Surrogate-model predictions for possibly hypothetical materials (not first-principles results):

With ML-r2SCAN+rVV10, we obtain for the (001) surface of Zn14Te3P14Se43 (space group P42/mcm) (from the bulk band edges) an IP of 5.70 eV.
With ML-r2SCAN+rVV10, we obtain for an Al(001) coating on baryte-type BaSO₄(100) (remark: this method failed a lab check) a work of interfacial separation per unit area of 0.41 J/m2.
Calculations on the ScSi–α-Ga₂O₃(0001) interface with ML-r2SCAN with HSE06 band edges (remark: this method failed a lab check) yield a barrier height ΦBn of -0.01 eV.
With ML-r2SCAN with HSE06 band edges, we obtain for a substitutional Pd impurity at the Sc site (Pd_{Sc}) in Sc₂WO₆ (space group P4₂/mnm) (remark: further charges may be stable) a transition level ε(0/+1) measured from the VBM of 1.74 eV.
With ML-DFT-r2SCAN, we obtain for the (102) facet of RbCu₃Ga₄S₈ (space group P4̄) a γ_surf of 0.47 J/m2.
Calculations on GaBO₃(101̄1) [R3̄c] with an AlP(110) [F4̄3m] overlayer with ML-r2SCAN+rVV10 with HSE06 band edges yield a valence-band offset (film minus the substrate) of 3.21 eV.
Calculations on an Os(0001) coating on TiO2-terminated cubic perovskite-type BaTiO₃(001) with ML-r2SCAN+rVV10 with HSE06 band edges yield a barrier height ΦBn of 0.19 eV.
Calculations on AgSbS₂ (space group P2/c) with ML-r2SCAN+rVV10 yield an average lattice thermal conductivity κL at 300 K without isotope scattering (Boltzmann transport equation, r2SCAN) of 0.76 W/(m K).
With ML-DFT-r2SCAN, we obtain for Y in dilute solid solution in V (space group Fd3̄m) a dissolution energy from the elemental solute of 2.67 eV.
With ML-DFT-r2SCAN, we obtain for CuAl3As2Se2 (space group P-4m2) an αV/3 at 300 K of 6.5 ×10⁻⁶ K⁻¹.
Calculations on SrEu₂LuCu₂Ge₄ (space group P1) with ML-DFT-r2SCAN yield a modulus of rigidity (G) of 40.5 GPa.
With ML-HSE06+D3, we obtain for RaCd₂As₂ (space group Pnma) a formation energy of -0.69 eV per atom.
With ML-r2SCAN with HSE06 band edges, we obtain for a substitutional Fe impurity at the Al site (Fe_{Al}) in ordered Ga₀.₅Al₀.₅As (space group R3m) (in the growth environment that most promotes this defect) (remark: further charges may be stable) a formation energy for EF in the middle of the band gap of 0.98 eV.
With ML-DFT-r2SCAN, we obtain for the (111) facet of MgSc₂Se₄ (space group Fd3̄m) a γ_surf of 0.71 J/m2.
Calculations on NiSiO₃ (space group C2/m) with ML-r2SCAN+U+rVV10 yield a formation energy of -2.26 eV per atom.
With ML-DFT-r2SCAN, we obtain for CaMg₂Ag₂ (space group I4/mmm) a modulus of rigidity (G) of 14.1 GPa.
With ML-DFT-r2SCAN, we obtain for Mn₂GdZn (space group P4/mmm) a K0 of 65 GPa.
With ML-r2SCAN+rVV10, we obtain for amorphous As₃₇Sb₃₂Se₃₁ (at.%) (remark: a learned potential made the glass) a Young's modulus (Y) of 24.0 GPa.
Calculations on TiCuSnF₈ (space group Ima2) with ML-DFT-r2SCAN yield a hole effective mass mh* of 3.8 m_e.
Calculations on the (102) facet of NaBaTiTaO₆ (space group P4₂/mmc) with ML-DFT-r2SCAN yield a γ_surf of 1.17 J/m2.
Calculations on a neutral vacancy on the S sublattice (V_{S}) in SiSc₄N₂S (space group P6̄m2) (in the sulfur-rich limit) with ML-DFT-r2SCAN yield an E_form of 4.31 eV.
With ML-DFT-r2SCAN, we obtain for HfScZn (space group Fd3̄m) a free-carrier plasma frequency of 2.96 eV.
Calculations on amorphous Al₁₃Ge₁₈Te₄₂Se₂₇ (at.%) with an ML model of a learned potential yield a ρ_mass of 4.78 g/cc.
Calculations on CaPd on amorphous HfO2 with ML-DFT-r2SCAN (remark: a learned potential made the glass) yield a W_sep (unrelaxed) of 2.39 J/m2.